Estimates, from a fitted model

Columns: ML-estimated static dielectric constant; ML-estimated volume per atom [Å³]; ML-estimated bandgap [eV]
F (elemental fluorine) is 2.82 15.2 6.13
Bi2Cu2O5 (bismuth copper oxide) is 19.7 13.6 1.57
Gd4TaClO8 is 20.4 14.4 4.27
B3Si10Br3O13 is 4.89 18.4 5.12
H6InAu3C6N6O3 is 5.8 14.5 3.33
SrCoO2 (strontium cobalt oxide) is 12.3 14.5 2.09
Sc2P3O8 is 7.3 13.9 5.26
CsLaSe5 (cesium lanthanum selenide) is 12.1 32 1.71
GaSF is 10.0 17.3 3.46
Cs3ClO5 is 7.1 22 5.54
SrIn2Ga2PtO9 is 13.1 12.4 2.50
SrSn(GeO3)3 (space group P-6c2, hexagonal) is 8.5 14.3 4.66
SrGeWO6 is 17.2 13.4 3.77
BaV1.2P0.8O6 is 10.9 14.0 2.90
BaI0.95H0.05F is 8.8 28 5.49
P0.6As0.4 is 15.3 21 0.21